Estimates for ideal, clean interfaces

formula & method & remark & work of separation W_sep [J/m2] \\
\hline
Cu15Si4(100) [I-43d] grown on Ru(0001) [P63/mmc] & ML-r2SCAN+rVV10 & - & 3.85 \\
Tc(10-11) [P63/mmc] grown on Au(111) [Fm-3m] & ML-r2SCAN+rVV10 & - & 3.49 \\
Ir(111) in contact with molybdite-type MoO3(100) & ML-r2SCAN+rVV10 & this method failed a lab check: a work of adhesion's change between two substrates & 1 \\
ZrPtGe(101) [Pnma] grown on TbAs(100) [Fm-3m] & ML-r2SCAN+rVV10 & - & 1.84 \\
HgCdO2(11-1) [C2/m] grown on DyCl3(001) [Cmcm] & ML-r2SCAN+rVV10 & - & 0.33 \\
TiGa3(101) [I4/mmm] grown on PrNbO4(22-1) [C2/c] & ML-r2SCAN+rVV10 & this method failed a lab check: work of separation & 1.31 \\
Pt2Si(112) [I4/mmm] grown on KErS2(10-14) [R-3m] & ML-r2SCAN+rVV10 & this method failed a lab check: work of separation & 1.04 \\
Zr5Ge3(10-10) [P63/mcm] grown on Gd2BiO2(001) [I4/mmm] & ML-r2SCAN+rVV10 & - & 2.69 \\
Gd2BiO2(101) [I4/mmm] grown on Sb2Se3(100) [Pnma] & ML-r2SCAN+rVV10 & this method failed a lab check: work of separation & 0.59 \\
MoP2(021) [Cmc21] grown on MoP(0001) [P-6m2] & ML-r2SCAN+rVV10 & - & 4.13 \\
PbSb2O6(11-20) [P-31m] grown on NdGaO3(110) [Pnma] & ML-r2SCAN+rVV10 & - & 2.03 \\
TiB2(10-12) [P6/mmm] grown on Zn2SnO4(001) [Imma] [spinel (100)] & ML-r2SCAN+rVV10 & this method failed a lab check: work of separation & 3.01 \\
Ti5Si3(10-10) [P63/mcm] grown on Sr2GeSe4(010) [Ama2] & ML-r2SCAN+rVV10 & this method failed a lab check: work of separation & 2.29 \\
P-62m Pd2Si(11-21) on Pnma IrGe(011) & ML-r2SCAN+rVV10 & - & 2.71 \\
ZrSi2(001) [Cmcm] grown on Ta(100) [Im-3m] & ML-r2SCAN+rVV10 & - & 3.95 \\
F-43m InP(110) on I4/m Ba2CaWO6(101) & ML-r2SCAN+rVV10 & - & 0.81 \\
PbS(110) [Fm-3m] grown on Sr2SnS4(010) [Ama2] & ML-r2SCAN+rVV10 & - & 0.56 \\
F-43m VFeSb(110) on Pnma Sr3GeO(001) & ML-r2SCAN+rVV10 & - & 1.26 \\
Fm-3m AgBr(110) on R-3m Sr2NBr(10-14) & ML-r2SCAN+rVV10 & - & 1.05 \\
RbN3(001) [I4/mcm] grown on PbS(100) [Fm-3m] & ML-r2SCAN+rVV10 & - & 0.33 \\
NbRh3(111) [Pm-3m] grown on SrN2O6(111) [Pa-3] & ML-r2SCAN+rVV10 & this method failed a lab check: work of separation & 0.82 \\
SrRuO3(100) [Pnma] grown on KBr(110) [Fm-3m] & ML-r2SCAN+rVV10 & this method failed a lab check: work of separation & 0.53 \\
Fm-3m NaBr(100) on P-3m1 BaMg2Sb2(0001) & ML-r2SCAN+rVV10 & - & 0.43 \\
NbAu2(10-11) [P6/mmm] grown on Mg2Sn(110) [Fm-3m] & ML-r2SCAN+rVV10 & this method failed a lab check: work of separation & 2.14 \\
Ir3Ge7(100) [Im-3m] grown on NbO(100) [Pm-3m] & ML-r2SCAN+rVV10 & - & 3.51 \\
SrRuO3(010) [Pnma] grown on AlInN2(100) [Pmc21] [wurtzite (11-20)] & ML-r2SCAN+rVV10 & this method failed a lab check: work of separation & 3.43 \\
Tc(10-10) [P63/mmc] grown on TaO2(110) [P42/mnm] & ML-r2SCAN+rVV10 & - & 2.4 \\
V5Si3(100) [I4/mcm] grown on WSi2(001) [I4/mmm] & ML-r2SCAN+rVV10 & - & 4.99 \\
Pd(100) [Fm-3m] grown on PtSi(011) [Pnma] & ML-r2SCAN+rVV10 & - & 3.82 \\
Pt3Ge2(001) [Pnma] grown on Pt2Si3(10-10) [P63/mmc] & ML-r2SCAN+rVV10 & - & 2.03 \\
NbAs(001) [I41md] grown on MoP(10-10) [P-6m2] & ML-r2SCAN+rVV10 & - & 3.74 \\
Immm Li2PdO2(001) on Cmcm Sr3Sn2O7(100) & ML-r2SCAN+rVV10 & - & 0.86 \\